Ni3ThSi2 (P63/mcm) by ML-DFT-r2SCAN -> predicted bandgap 0.00 eV
Al2Ga2Au3CuTe8 (P2) by ML-r2SCAN+rVV10 -> average lattice thermal conductivity κL at room temperature without isotope scattering (Boltzmann transport equation, r2SCAN) 0.50 W/m-K